The room-temperature ML-estimated thermal conductivity of Hf3Co4Ni3 is 0.084 W/(cm K). The room-temperature ML-estimated Debye temperature θ_D of ZrSi1.84B0.16 is 509 K. The room-temperature ML-estimated enthalpy of formation of BrTb3O4 (#63) is -3.65 eV atom⁻¹. The room-temperature ML-estimated melting point of LuPt2 (#227) is 2300 K. The room-temperature ML-estimated volume per atom of Ge2ZrN4 is 12.17 Å³. The room-temperature ML-estimated band gap of SnSe0.01S1.99 is 1.77 eV. The room-temperature ML-estimated band gap of ZrRh0.95Pt0.05Sb (#216) is 1.40 eV. The room-temperature ML-estimated band gap of As2.4Hg4InBr3.6 is 1.87 eV.